Surrogate-model predictions

| Formula | Symmetry | System | Functional | Remark | Result |
|---|---|---|---|---|---|
| monoclinic HfO2 | P21/c | F at a site normally held by O in the first coordination shell of the Nb-on-Hf substitution | ML-estimated HSE06 | - | binding energy (positive if they attract) (F_O(+1) + Nb_Hf(-1) → F_O–Nb_Hf(0)) 0.44 eV |
| wurtzite GaN | P63mc | Be in place of one Ga atom paired with Nb on the Ga site | surrogate HSE06 | - | binding energy evaluated at the conduction band's bottom 0.17 eV |
| 4H-SiC | - | Pd occupying one C site with one Cl atom in an interstitial position as its nearest neighbour | ML-HSE06 | shallow levels aren't counted | ε(+1/0) − E_V 1.53 eV |
| alpha-Al2O3 | - | P_O substitutional defect in the first coordination shell of Zn at a site normally held by Al | ML-predicted HSE06 | shallow levels aren't counted | ε(+2/0) − E_V 2.57 eV |
| ZrO2 | P42/nmc | interstitial Ta [+4], tetragonal | estimated r2SCAN | - | migration barrier 2.58 eV |
| diamond cubic Si | - | complex of Au on the Si sublattice and one Pd atom in place of a host Si atom at nearest-neighbour separation | estimated HSE06 | - | energy gain upon Au_Si(-1) + Pd_Si(0) → Au_Si–Pd_Si(-1) 1.59 eV |
| β-Ga2O3 | - | vacant Ga site and a single N interstitial side by side | ML-predicted HSE06 | - | reaction energy gain for v_Ga(-1) + N_i(+2) → v_Ga–N_i(+1) 3.74 eV |
| ZB GaAs | - | interstitial Li atom and Cu at an interstitial site on neighbouring sites | ML-predicted HSE06 | - | binding energy (positive if they attract) (Cu_i(-1) + Li_i(+1) → Cu_i–Li_i(0)) 0.65 eV |